ML-r2SCAN predicts that CoGa deposited on diamond (111) has an interface energy of 3.21 J/m².
ML-r2SCAN+rVV10 with HSE06 band edges predicts that P213 RuGe(110) on P4mm BaTiO3(110) has a valence offset (film less substrate) of 3.03 eV.